compound	space group	method	result
FeP2AlO8	P-1	ML-r²SCAN+U and HSE06	electronic contribution to the dielectric constant 2.8
Bi3InSi6O18	P3	ML-DFT (r2SCAN)	electronic contribution to the dielectric constant from r2SCAN 3.3
thorium oxycarbonate	Pmma	ML-r²SCAN and r²SCAN+rVV10	electronic contribution to the dielectric constant 3.6
Ba2PdO4	Pbam	ML-DFT (r2SCAN)	electronic contribution to the dielectric constant 5.9
Ba2BN2Cl	P212121	ML-DFT (r2SCAN)	electronic contribution to the dielectric constant 3.6
Ba2Ge2O7	P1	ML-r²SCAN+U and HSE06	electronic contribution to the dielectric constant 2.9
Lu2ScAlSO9	P21/c	ML-PBEsol+U	electronic contribution to the dielectric constant 4.1
Mo4Se3SO24	P-3m1	ML-hybrid DFT (HSE06)	electronic contribution to the dielectric constant 3.8
ScTaO4	P21/c	ML-hybrid DFT (HSE06)	electronic contribution to the dielectric constant 4.6
Ca2NiSeO6	P21/c	ML-hybrid DFT (HSE06)	electronic contribution to the dielectric constant 4.0
RaTm2ZnO5	Pnma	ML-DFT (r2SCAN)	electronic contribution to the dielectric constant 4.2
Ti3V2Cu7O21	R3	ML-r²SCAN+rVV10 and HSE06	electronic contribution to the dielectric constant 10
ordered Mg0.8Hg0.2Se	I-4m2	ML-PBEsol+U	electronic contribution to the dielectric constant 5.5
C11H14BrNO2	P-1	ML-r²SCAN and r²SCAN+rVV10	electronic contribution to the dielectric constant 2.8
SrGeAs2O7	P21/c	ML-hybrid DFT (HSE06)	electronic contribution to the dielectric constant 3.0
Sr3In2O5F2	I4/mmm	ML-DFT (r2SCAN)	electronic contribution to the dielectric constant 3.3
Ba3Al3N5	P-1	ML-DFT (r2SCAN)	electronic contribution to the dielectric constant from r2SCAN 5.6
KCoCl3	Pnma	ML-r²SCAN+U and HSE06	electronic contribution to the dielectric constant 3.0
MnYO3	P-1	ML-r²SCAN+U and HSE06	electronic contribution to the dielectric constant 4.7
InO2	Pbca	ML-r²SCAN+U and HSE06	electronic contribution to the dielectric constant 4.1
SrAgTeF	P4/nmm	ML-hybrid DFT (HSE06)	electronic contribution to the dielectric constant 5.6
ordered Cd0.2Zn0.8Se	P4mm	ML-hybrid DFT (HSE06)	electronic contribution to the dielectric constant 6.0
Na14Sc13Cl53	P4mm	ML-r²SCAN0	electronic contribution to the dielectric constant 2.6
ordered AlAgTe0.5SeS0.5	Fddd	ML-HSE06, on the structure from r²SCANh	ε_∞ (HSE06) 5.8